Machine-learning estimates, not calculations

orthorhombic NiSi (001) on rhombohedral SrNiF$_{6}$ (11$\bar{2}$0) by surrogate r2SCAN+rVV10 (remark: this method failed a lab check: work of separation) -> ideal work of separation (W$_{sep}$) 3.21 J/m²